Estimated by a model fitted to DFT

AgMg (110)/BaSO4 (100) / ML-predicted r²SCAN+rVV10 (remark: this method failed a lab check: a work of adhesion's change between two substrates) / reversible work per unit area to separate the interface into two free surfaces 0.63 J m⁻²